ML-DFT-r2SCAN predicts that the a-ZrO2/Ta3Sr interface (remark: a learned potential made the glass; this method failed a lab check) has an eWF of 3.5 eV.
ML-DFT-r2SCAN gives the a-HfO2/crystalline MgWN2 interface, with 4.5 interfacial O atoms per nm² (remark: a learned potential made the glass; this method failed a lab check) an eWF of 4.4 eV.
ML-DFT-r2SCAN gives the a-Al2O3/Sc interface, with 7 interfacial O atoms per nm² (remark: a learned potential made the glass; this method failed a lab check) an eWF of 3.2 eV.
ML-DFT-r2SCAN predicts that the a-Al2O3/Ga3Au interface (remark: a learned potential made the glass; this method failed a lab check) has an eWF of 3.9 eV.
ML-DFT-r2SCAN predicts that the a-Al2O3/crystalline AlNb interface (remark: a learned potential made the glass; this method failed a lab check) has an eWF of 3.9 eV.
ML-DFT-r2SCAN gives Nb3Os on amorphous Al2O3 (remark: a learned potential made the glass; this method failed a lab check) an eWF of 3.9 eV.
ML-DFT-r2SCAN gives the a-ZrO2/ScW interface (remark: a learned potential made the glass; this method failed a lab check) an eWF of 3.6 eV.
ML-DFT-r2SCAN predicts that the a-HfO2/AuBa interface (remark: a learned potential made the glass; this method failed a lab check) has an eWF of 3.3 eV.